Zr2Gd2O7 (Amm2, orthorhombic) was studied in ML-DFT (r2SCAN), where its K_0 equals 169 GPa.
Within ML-r²SCAN with HSE06 band edges, Bi on O's site in BeO (P63mc) (remark: further charges may be stable) is found to have a (+/0) level relative to the valence band maximum of 3.84 eV.
Within an ML model of a dielectric-dependent hybrid+SOC, the strontium titanate–K0.5Ag0.5Ta0.5Nb0.5O3 heterointerface (substrate: YAlO3(001)) (remark: this method failed a lab check) is found to have a conduction band offset ΔE_c (positive if lower in SrTiO3) of -0.40 eV.
Within ML-HSE06+SOC, the InxGa1−xAs (x = 0.6875)–In0.1875Al0.8125As0.5Sb0.5 heterointerface (substrate: InAs0.875Sb0.125(110)) (remark: this method failed a lab check) is found to have a valence band offset ΔE_v (positive if lower in In0.1875Al0.8125As0.5Sb0.5) of 0.02 eV.
Within ML-DFT (r2SCAN), the (110) surface of LiMgRhF6 (P42nm) is found to have a γ_surf of 0.79 J/m2.
non-crystalline Se0.29Sb0.26Te0.26As0.19 was studied in ML-r²SCAN+rVV10 (remark: a learned potential made the glass), where its modulus of elasticity equals 19.4 GPa.
Within ML-r²SCAN with HSE06 band edges, a Hg monovacancy (V_Hg) in Ti2ZnHgP4 (I-4, tetragonal) (under the most favorable growth conditions for the defect) (remark: further charges may be stable) is found to have an E_form (E_F at midgap) of 1.67 eV.
Within an ML model of the study of a defect (r²SCAN+rVV10, against HSE06's band edges), a Ga interstitial (Ga_i) in PrTeI (Pmmn, orthorhombic) (remark: further charges may be stable) is found to have an E_f(defect) at E_F = (E_V + E_C)/2 for the most favorable chemical potentials of 1.09 eV.
YAu/6H-SiC(000-1) was studied in ML-DFT (r2SCAN), where its interface energy per unit area equals 1.49 J/m2.
Within ML-DFT (r2SCAN), Zn2NiTi2 (P4/nmm, tetragonal) is found to have an ω_p of 3.20 eV.
Within ML-DFT (r2SCAN), the (001) surface of Zr2CoSi2 (C2/m) is found to have an electron work function of 3.79 eV.
Within ML-r²SCAN+rVV10 with HSE06 band edges, P replacing S (P_S) in Se2S (P2/c, monoclinic) (remark: further charges may be stable) is found to have a (+/0) level relative to the valence band maximum of 0.32 eV.
A (20-1)-oriented surface of Sr6SbAs2I3 (C2/m, monoclinic) was studied in ML-r²SCAN+rVV10, where its ionization potential (IP) equals 3.77 eV.
the In0.6875Ga0.3125As0.8125P0.1875–aluminum antimonide heterointerface (substrate: In0.25Ga0.75As(001)) was studied in ML-HSE06+SOC (remark: this method failed a lab check), where its valence band offset ΔE_v (positive if lower in AlSb) equals -0.55 eV.
Within ML-r²SCAN+rVV10 with HSE06 band edges, AgMg(110) on a B-type pentoxide-type niobium pentoxide (111) substrate is found to have a φ_Bn of 0.35 eV.
Within ML-r²SCAN+U, Nb2Lu3Mn3O16 (P1, triclinic) is found to have an estimated electronic band gap of 1.30 eV.